crystal, space group, system, theory, remark, result
orthorhombic SrZn2Bi2Te3As2, "Amm2, orthorhombic", -, ML-r2SCAN+rVV10, -, m_h* 0.36 m_e
amorphous Se62Al29Ta9 oxide, -, -, ML-DFT-r2SCAN, a learned potential made the glass, formation energy per atom -2.10 eV atom⁻¹
tetragonal Ti4FeIr, "P4/mmm, tetragonal", (001) facet, ML-DFT-r2SCAN, -, electron work function 3.79 eV
rhombohedral Ba3NpS6, "R-3c, rhombohedral", missing sulfur atom, ML-DFT-HSE06, further charges may be stable, (0/1−) thermodynamic transition level above the valence band edge 1.89 eV
monoclinic LaYTa2Ti2O12, "C2/c, monoclinic", -, ML-HSEsol, -, ion-clamped dielectric constant 4.45
PO, Pmmn, -, "ML-HSE06, on the structure from r2SCAN", -, ion-clamped dielectric constant 3.91
"PdSn4 on Si(111), with Li segregation", -, -, ML-r2SCAN with HSE06 band edges, this method failed a lab check, electron barrier height 0.56 eV
YLu5In2Pd12Au, Cmmm, -, ML-DFT-r2SCAN, -, bulk elastic modulus 128 GPa
YSi(010) covered by AgGaS2(110), -, -, ML-r2SCAN+rVV10, this method failed a lab check, separation work 1.80 J m⁻²
orthorhombic Ga2TaO5, "Pnnm, orthorhombic", -, ML-DFT-r2SCAN, -, m_h* 2.84 m_e
tetragonal ZnMo4Rh5, "P4/mmm, tetragonal", -, ML-DFT-r2SCAN, -, G 134 GPa
Bi2Se3(0001)/Ga2Te5(100), -, -, ML-r2SCAN+rVV10 with HSE06 band edges, -, VBO (Bi2Se3 relative to Ga2Te5) 0.17 eV
triclinic CaAl2(CO3)2(OH)4·4H2O, "P-1, triclinic", -, ML-r2SCAN+rVV10, -, estimated energy band gap 5.79 eV
monoclinic MgNi12TeO16, "P21/c, monoclinic", -, ML-r2SCAN+U, -, m_h* 3.7 m_e
melt-quenched amorphous GeGaOx (Ge:Ga = 56:44), -, -, ML-r2SCAN+rVV10, a learned potential made the glass, gravimetric density 4.43 g/cc
Zn0.375Cd0.625Se/ZnSe on GaAs0.875Sb0.125(001), -, -, ML-HSE06 + SOC, this method failed a lab check, VBO (Zn0.375Cd0.625Se relative to ZnSe) 0.10 eV
tetragonal Mn4RhPd3, "P4/mmm, tetragonal", -, ML-DFT-r2SCAN, -, electron-phonon resistivity at 300 K 12.8 μΩ·cm
tetragonal HfNbMg, "I4/mmm, tetragonal", (001) facet, ML-r2SCAN+rVV10, -, electron work function 3.39 eV
monoclinic TcMo3W3N5, "P21/c, monoclinic", (30-2) facet, ML-DFT-r2SCAN, -, electron work function 4.50 eV
In3Ir5S12, Imma, "(100) surface, from the bulk band edges", ML-DFT-r2SCAN, -, E_vac − E_VBM 5.26 eV
rhombohedral Na2CoMnO6, "R3, rhombohedral", -, ML-r2SCAN+U, -, ΔH_f -1.47 eV atom⁻¹
trigonal ScTiTaO6, "P-31c, trigonal", -, ML-DFT-r2SCAN, without LO-TO splitting, highest-frequency Γ mode without LO–TO splitting 783 cm⁻¹
rhombohedral CaLa2Nb3TeO14, "R-3, rhombohedral", (3-2-12) facet, ML-DFT-r2SCAN, -, E_surf 0.68 J m⁻²
monoclinic Ca2TiSnO6, "P21/c, monoclinic", aluminum dopant on a titanium site, "an ML model of the study of a defect (r2SCAN, against HSE06's band edges)", further charges may be stable, defect formation energy at mid-gap under the most favorable growth conditions 0.00 eV